ML-r2SCAN+rVV10 gives tetragonal GeAs4H6C4O5 in I4cm a V/N of 13 Å³/atom.
ML-r2SCAN meta-GGA predicts that orthorhombic BaZnCuRu in Pmmm has a reflectance at 450 nm of 46 %.
ML-r2SCAN meta-GGA gives cubic Y5InS8 in F-43m a maximum longitudinal piezoelectric modulus e of 0.2 C/m2.
ML-r2SCAN+rVV10 shifted to the HSE06 gap predicts that triclinic C16H16ClNO2 in P-1 has a long-wavelength index of refraction of 1.8.